Estimated by a model fitted to DFT

crystal; space group; system; functional; remark; result
wurtzite ZnO; -; Sn in place of one Zn atom paired with a Zr_Zn substitution; ML-HSE06; -; binding energy (positive if they attract) (between neutral defects) 0 eV
θ-Al2O3; -; complex of the Hf_Al substitutional defect and one As atom in place of a host O atom at nearest-neighbour separation; ML-HSE06; -; neutral complex dissociation energy 3.37 eV
wurtzite GaN; P63mc; Cd on Ga's site next to Na on Ga's site; surrogate HSE06; shallow levels aren't counted; ε(0/-1) measured down from the conduction band edge 2.44 eV
zinc-blende GaSb; -; Ge at a site normally held by Ga with a single Ga interstitial as its nearest neighbour; surrogate HSE06; -; binding energy in the neutral charge state 0.26 eV